Output of a DFT surrogate for real and hypothetical materials (not simulated directly).

hexagonal GaPt (P6/mmm), neutral Pt vacancy (V_Pt), Pt-rich chemical potentials; ML-r2SCAN; formation energy E_f 1.9 eV
rhombohedral GeAs₂Te₄ (R3̄m), neutral Ge vacancy (V_Ge), Ge-rich chemical potentials; ML-r2SCAN+rVV10; formation energy E_f 0.1 eV
Pb2Ga4SiO10 (Fdd2), neutral O vacancy, O-rich; ML-r2SCAN; formation energy E_f 3.9 eV
cubic actinium(III) oxide (Ac₂O₃) (Ia3̄), neutral Ac vacancy (V_Ac), Ac-rich chemical potentials; ML-r2SCAN; formation energy E_f 12.3 eV